LaNiF7 (P21/c, monoclinic) / ML-r2SCAN+U / VB1–VB2 splitting in the spin channel of the VBM: 0.000 eV
Ca7SrFe6F34 (C2/m, monoclinic) / ML-r2SCAN+U / VB1–VB2 splitting in the spin channel of the VBM: 0.017 eV
Sc3AlMo3RhO16 (Pna21, orthorhombic) / ML-r2SCAN / VB1–VB2 splitting in the spin channel of the VBM: 0.006 eV
BaLa8CoSi6O26 (P1, triclinic) / ML-r2SCAN+U / VB1–VB2 splitting in the spin channel of the VBM: 0.049 eV
FrCr(CO3)2 (R-3, rhombohedral) / ML-r2SCAN+U / VB1–VB2 splitting in the spin channel of the VBM: 0.040 eV
Tl2MnCl3F (Cmme, orthorhombic) / ML-r2SCAN+U / VB1–VB2 splitting in the spin channel of the VBM: 0.054 eV
BaNi(MoO4)2 (R-3) / ML-r2SCAN+U / VB1–VB2 splitting in the spin channel of the VBM: 0.017 eV
ReHCl6 (P-1, triclinic) / ML-r2SCAN+rVV10 / VB1–VB2 splitting in the spin channel of the VBM: 0.135 eV
SrAl2Cr3O14 (P1) / ML-r2SCAN / VB1–VB2 splitting in the spin channel of the VBM: 0.087 eV
ZnIrSbSeS (Pca21, orthorhombic) / ML-r2SCAN+rVV10 / VB1–VB2 splitting in the spin channel of the VBM: 0.020 eV
Sr6Ca2TiVCr4O18 (P-1, triclinic) / ML-r2SCAN+U / VB1–VB2 splitting in the spin channel of the VBM: 0.073 eV
Tb3FeO6 (Cmc21, orthorhombic) / ML-r2SCAN+U / VB1–VB2 splitting in the spin channel of the VBM: 0.008 eV
NiSn2F8 (C2/m) / ML-r2SCAN+U / VB1–VB2 splitting in the spin channel of the VBM: 0.398 eV
CdMoF6 (R-3, rhombohedral) / ML-r2SCAN+U / VB1–VB2 splitting in the spin channel of the VBM: 0.000 eV
Cs5MnSn2Te8 (Fdd2, orthorhombic) / ML-r2SCAN+rVV10 / VB1–VB2 splitting in the spin channel of the VBM: 0.002 eV
MnFeSb4O12 (P-1, triclinic) / ML-r2SCAN+U / VB1–VB2 splitting in the spin channel of the VBM: 0.542 eV